Surrogate-model predictions

Task: estimate the ML-predicted r2SCAN+rVV10 result for P63/mmc Cd(10-11) on Fddd Sc2Te3(001) (remark: this method failed a lab check: work of separation).
Answer: interface separation energy 0.6 J m⁻²

Q: What does ML-predicted r2SCAN+rVV10 give for TaON(100) on top of CaF2(110)?
A: The interface separation energy is 1 J m⁻².

Task: estimate the ML-predicted r2SCAN+rVV10 result for FeAl3Si2(100) on top of BeSiN2(100) (remark: this method failed a lab check: work of separation).
Answer: interface separation energy 2.6 J m⁻²

Task: estimate the ML-predicted r2SCAN+rVV10 result for Mo5Ge3(110) on top of Nb3Al2C(100).
Answer: interface separation energy 3.9 J m⁻²

Q: What does ML-predicted r2SCAN+rVV10 give for Ru5Si3(010) on top of WS2(0001) (remark: this method failed a lab check: work of separation)?
A: The interface separation energy is 1 J m⁻².

Task: estimate the ML-predicted r2SCAN+rVV10 result for TiAl3(001) on top of Be2C(111) (remark: this method failed a lab check: work of separation).
Answer: interface separation energy 2 J m⁻²

Task: estimate the ML-predicted r2SCAN+rVV10 result for P-62m Pd2Si(11-21) on F-43m ZnTe(110) (remark: this method failed a lab check: work of separation).
Answer: interface separation energy 0.9 J m⁻²

Q: What does ML-predicted r2SCAN+rVV10 give for BaAu2O4(100) on top of Ba2ZnAs2(010)?
A: The interface separation energy is 1.8 J m⁻².

Task: estimate the ML-predicted r2SCAN+rVV10 result for LaCuO3(01-12) on top of CoGa(110).
Answer: interface separation energy 3.2 J m⁻²

Task: estimate the ML-predicted r2SCAN+rVV10 result for HfN(100) on top of TiSe(10-10).
Answer: interface separation energy 1.1 J m⁻²

Task: estimate the ML-predicted r2SCAN+rVV10 result for Sm(0001) on top of BaNbO3(111).
Answer: interface separation energy 2.7 J m⁻²

Task: estimate the ML-predicted r2SCAN+rVV10 result for HgCdTe2(100) [zincblende (110)] on top of SrSnO3(001).
Answer: interface separation energy 0.7 J m⁻²